Surrogate-model predictions

monoclinic HfO2, first-neighbour pair formed by Ti at a site normally held by Hf and the Re_Hf substitutional defect
functional: ML-predicted HSE06
remark: shallow levels aren't counted
+3/+2 charge-state transition energy above the VBM: 1.99 eV

3C-SiC, single B atom replacing C as a nearest neighbour of the Al-on-C substitution
functional: estimated HSE06
remark: shallow levels aren't counted
ε(0/-1) above the valence band maximum: 1.51 eV